{"compound": "body-centered cubic Nb", "system": "dilute solid solution of palladium", "method": "ML-r²SCAN", "solution energy E_sol (elemental solute reference) [eV]": -0.89}
{"compound": "cubic TiAg₃", "space_group": "Pm3̄m, No. 221", "method": "ML-r²SCAN", "shear modulus [GPa]": 34.1}
{"compound": "monolayer WSSe (S side down) on NiSi2(111)", "method": "ML-r2SCAN+rVV10", "unrelaxed work of adhesion [J m-2]": 0.35}
{"compound": "glassy Se-Te (19 at.% Te, balance Se)", "method": "ML-r2SCAN+D3", "remark": "a learned potential made the glass", "predicted band gap Eg excluding band-tail states [eV]": 1.27}
{"compound": "trigonal Na₃Ga₄Si₂", "space_group": "P31m, No. 157", "method": "ML-r²SCAN", "bulk modulus B [GPa]": 39.7}
{"compound": "Sm on AlP(001)", "method": "ML-r2SCAN with HSE06 band edges", "remark": "this method failed a lab check; 4f levels left out", "Schottky barrier height for electrons [eV]": 0.20}
{"compound": "glassy Te-Si (11 at.% Si, balance Te)", "method": "ML-r2SCAN+D3", "remark": "a learned potential made the glass", "predicted band gap Eg excluding band-tail states [eV]": 0.95}
{"compound": "bilayer Hf2KS4", "method": "ML-r2SCAN+rVV10", "remark": "this method failed a lab check", "separation energy per unit area [J m-2]": 0.305}
{"compound": "Cmcm SrSn(010) on Pmmn LaSBr(001)", "method": "ML-r2SCAN+rVV10", "remark": "this method failed a lab check", "work of separation per unit area [J m-2]": 0.43}
{"compound": "glassy Se-Te-Ge (30 at.% Te and 13 at.% Ge, balance Se)", "method": "ML-r2SCAN+rVV10", "remark": "a learned potential made the glass", "energy of formation ΔEf [eV atom⁻¹]": -0.01}
{"compound": "ZrSi2-type LuGe₂", "method": "ML-PBEsol", "room-temperature resistivity [uOhm cm]": 19.6}
{"compound": "tetragonal NiScCrO₄", "space_group": "P4₁22, No. 91", "method": "ML-r2SCAN+U", "predicted E_gap [eV]": 3.10}